Estimates, from a fitted model

EuSiHgS4 datasheet
ML-estimated band gap E_g (typ.): 2.47 eV
Ni3Ga2MgTe7 datasheet
ML-estimated band gap E_g (typ.): 0.41 eV
Ge0.29Sr0.71Se datasheet
ML-estimated band gap E_g (typ.): 2.94 eV
Na0.6Li0.4InTe2O6 datasheet
ML-estimated band gap E_g (typ.): 4.05 eV
SnCd3NaK3As4 datasheet
ML-estimated band gap E_g (typ.): 0.95 eV
Y0.96Tm0.04O0.7H1.6 datasheet
ML-estimated band gap E_g (typ.): 0.96 eV
KBiP0.4As1.6S6 datasheet
ML-estimated band gap E_g (typ.): 2.04 eV